Q: What does ML-DFT (r2SCAN) give for K2Hf6N3S6 (No. 162)?
A: The resistivity times mean free path along best axis is 19.2 ×10⁻¹⁶ Ω m².

Task: estimate the ML-DFT (r2SCAN) result for LaHf4BiAs6 (No. 74).
Answer: resistivity times mean free path along best axis 18.6 ×10⁻¹⁶ Ω m²

Task: estimate the ML-DFT (r2SCAN) result for ScNbFe2 (P4/mmm).
Answer: resistivity times mean free path along best axis 16.5 ×10⁻¹⁶ Ω m²

Task: estimate the ML-DFT (r2SCAN) result for Cr3Fe4Co4Tc3 (C2/m).
Answer: resistivity times mean free path along best axis 12.0 ×10⁻¹⁶ Ω m²